# Predictions of a model fitted to DFT for possibly hypothetical materials (not simulated directly)

triclinic Ru$_{11}$Ba$_{2}$O$_{24}$ in P1 by ML-r²SCAN => largest longitudinal d 4.9 pC/N
monoclinic BaAg$_{2}$SiTe$_{2}$S$_{2}$ in C2 by ML-r²SCAN+rVV10 and r²SCAN => largest longitudinal d 14.1 pC/N
hexagonal KAlCO$_{3}$F in P$\bar{6}$c2 by ML-r²SCAN => largest longitudinal d 1.1 pC/N
trigonal AlSiBO$_{5}$ in P3$_{1}$ by ML-r²SCAN => largest longitudinal d 1.3 pC/N
Sb2Se2O in R3m by ML-r²SCAN+rVV10 and r²SCAN => largest longitudinal d 44.8 pC/N
cubic BeCd$_{3}$Te$_{4}$ in P$\bar{4}$3m by ML-r²SCAN => largest longitudinal d 1.4 pC/N
tetragonal MoK$_{2}$Se$_{4}$ in I$\bar{4}$2m by ML-r²SCAN+rVV10 and r²SCAN => largest longitudinal d 12.7 pC/N
Ti3ZrO8 in P1 by ML-r²SCAN => largest longitudinal d 15.4 pC/N
trigonal Al$_{35}$GdN$_{36}$ in P3m1 by ML-r²SCAN => largest longitudinal d 3.3 pC/N
trigonal Zn$_{4}$MgS$_{5}$ in P3m1 by ML-r²SCAN+rVV10 and r²SCAN => largest longitudinal d 4.1 pC/N
orthorhombic ZnSO$_{4}$ (zinc sulphate) in Pmn2$_{1}$ by ML-r²SCAN => largest longitudinal d 5.8 pC/N
orthorhombic Ta$_{2}$Y$_{5}$O$_{12}$ in Pmn2$_{1}$ by ML-r²SCAN+U and HSE06 => largest longitudinal d 3.2 pC/N